Neither calculated nor measured, every value below is a machine-learned model's estimate of what the named method would find. Some random noise has been added.

The ML-r2SCAN value of the segregation energy (dopant energy at the best interface site minus that inside the semiconductor) for one B atom in an interstitial position at the interface of RhSb (relaxed from COD 9009911) on Si(001) (remark: an idealized interface) is -3.4 eV.
For O at an interstitial site sitting between the LaH2 film and the Si(111) surface (remark: an idealized interface), ML-r2SCAN gives the interfacial dopant segregation energy as -2.68 eV.
[ML-r2SCAN] The best-site segregation energy for a single P atom replacing Si at the boundary between Si(111) and a film of Mo3Ge (remark: an idealized interface) is -1.3 eV.
Within the ML-r2SCAN approximation, the interfacial dopant segregation energy for Se on a host lattice site where ZrSi meets Si(110) (remark: an idealized interface) takes the value -2.4 eV.
In the ML-r2SCAN description of an interface between Cr3Ge and Ge(111) containing the Mn_i defect (remark: an idealized interface), the segregation energy (dopant energy at the best interface site minus that inside the semiconductor) is about -3.6 eV.
The short answer is that the ML-r2SCAN segregation energy per dopant atom for the Mo interstitial in the interfacial region of Pt (fcc)/Si(110) (remark: an idealized interface) is about -1.8 eV.
Evaluating the segregation energy per dopant atom for interstitial Li at the boundary between SiGe(001) and a film of amorphous Dy2O3 (remark: an idealized interface; a learned potential made the glass) with ML-r2SCAN gives -1.3 eV.
Based on ML-r2SCAN, the dopant segregation energy (positive if the dopant prefers the semiconductor interior to every interface site) for Ir on Si(001) with Se substituting for Si at the interface (remark: an idealized interface) is estimated at -2.04 eV.
[ML-r2SCAN] The interfacial segregation energy for interstitial Cr at the interface that Si(110) forms with HfGe2 (remark: an idealized interface) is -1.6 eV.
Checked the ML-r2SCAN segregation energy (best interface site versus semiconductor bulk, negative values favour pile-up) for the As_Ge substitutional defect where Ca5Ge3 (relaxed from COD 1525750) meets Ge(001) (remark: an idealized interface) and got -1.6 eV.
Note on Al on a host lattice site located at the Si(001)/amorphous CaO boundary (remark: an idealized interface; a learned potential made the glass): minimum segregation energy (interface minus semiconductor interior, at the most favourable site) with ML-r2SCAN is -0.98 eV.
The entry for the Pt2Ge/Si(001) heterointerface hosting a single B atom replacing Si (remark: an idealized interface) records the ML-r2SCAN dopant segregation energy (best interface site relative to the semiconductor interior, negative if the interface is preferred) as -0.43 eV.
